# Predictions of a model fitted to DFT for possibly hypothetical materials (not calculations)

[ML-r2SCAN meta-GGA] TiRhOAu in I-4m2: imaginary part of the interband dielectric function at 0.5 eV = 29
[ML-r2SCAN meta-GGA] AlZnCuLa in R3m, rhombohedral: elastic constant C12 = 48 GPa
[ML-r2SCAN meta-GGA] Zn3Ni in I4/mmm, tetragonal: ω_p,max = 7.2 eV
[ML-r2SCAN meta-GGA] Hf5Al2GaSi4Pt3 in P6_3/mcm, hexagonal: E = 218 GPa
[ML-r2SCAN meta-GGA] CdCu6Ge in P-6m2, hexagonal: hyperbolic bandwidth = 0.00 eV
[ML-r2SCAN meta-GGA] Fe19Ga2Zn2Al2 in Cm, monoclinic: spin polarization of the current = 81 %
[ML-r²SCAN+U shifted to the HSE06 gap] VSn2MnO6 in P1, triclinic: direct optical absorption coefficient α at λ = 589 nm = 3 per μm
[ML-r2SCAN meta-GGA] BaScOW in P4/nmm, tetragonal: formation enthalpy with spin-orbit coupling = -1.4 eV atom⁻¹
[ML-r2SCAN meta-GGA] La2SbZn in P4/mmm, tetragonal: N(E_F) = 0.7 per eV per atom
[ML-r2SCAN meta-GGA] In4Rb2SbAsSe4 in P3m1, trigonal, at a temperature of 300 K: median free path ℓ of the phonons that carry heat = 17 nm
[ML-r2SCAN meta-GGA] Rb3Ba2NpO6 in C2/m: separation between the lowest conduction band and the next one of the same spin = 0.0 eV
[ML-r2SCAN meta-GGA] Ag7MgBa2 in P-4m2, tetragonal: product of resistivity and mean free path = 20 ×10⁻¹⁶ Ω m²
[ML-r2SCAN meta-GGA] Na2KInF6 in R3: effective mass of holes in the c direction = 37 m_0
[ML-r2SCAN meta-GGA] Mg2ZrIn3 in Cmmm: imaginary part of the interband dielectric function at 0.75 eV = 31
[ML-r2SCAN meta-GGA] Ca2OF2 in I4/mmm, tetragonal: elastic constant C11 = 166 GPa
[ML-r²SCAN with HSE06 band edges] CuLaO2 in R-3m, rhombohedral, C(O) (remark: further charges may be stable): (-1/0) charge transition level below the CBM = 1.4 eV